Per our discussion, HoSi2Se5AgS has an ML-estimated band gap of 2.11 eV.
Per our discussion, AgBSe2 (P21/c) has an ML-estimated band gap of 2.30 eV.
Per our discussion, Ba2As0.6Sb1.4S5 has an ML-estimated band gap of 2.03 eV.